| Formula | Space group | System | Method | Remark | Result |
|---|---|---|---|---|---|
| LiAlCo2GeF12 | P4_2nm | - | ML-hybrid DFT (HSE06) | - | optical dielectric constant 2.13 |
| Ca8Mg2Ni3Pt4 | P-6m2 | - | ML-DFT-PBEsol | - | electrical resistivity at 300 K 22.7 micro-ohm cm |
| CaSb2Te4 | P2/m | - | ML-DFT (r2SCAN) | - | lattice contribution to the thermal conductivity at 300 K (directional average, single isotope per element, r2SCAN + BTE) 1.55 W/(m K) |
| Ge2BSb(110) surface | I-42d | - | ML-DFT (r2SCAN) | - | E_vac − E_F 4.67 eV |
| barium monoselenide | Fm-3m | fluorine substituting for selenium | ML-hybrid DFT (HSE06) | further charges may be stable | (+/0) thermodynamic transition level above the valence band edge 2.79 eV |
| Cd (0001) deposited on ZnO (10−10) | - | - | ML-r2SCAN+rVV10 with HSE06 band edges | - | electron Schottky barrier 0.01 eV |
| Eu2(CO3)3(11-2) surface | C2 | from the bulk band edges | ML-DFT (r2SCAN) | - | ionization potential 6.97 eV |
| melt-quenched amorphous Ta0.43Zr0.31Al0.26O2.08 | - | - | ML-r2SCAN+rVV10 | a learned potential made the glass | mass density 6.23 g/cc |
| PdPt3Se4 | P4_2/nnm | - | ML-DFT (r2SCAN) | - | formation energy from the elements -0.37 eV/atom |
| CrNiRh | Imm2 | - | ML-DFT (r2SCAN) | - | plasma frequency ω_p 3.49 eV |
| LaTiNbO6(110) surface | Pna2_1 | from the bulk band edges | ML-hybrid DFT (HSE06) | - | ionization potential 7.25 eV |
| melt-quenched amorphous Al0.62Hf0.25Si0.13O1.69 | - | - | ML-DFT (r2SCAN) | a learned potential made the glass | DC dielectric constant 10.3 |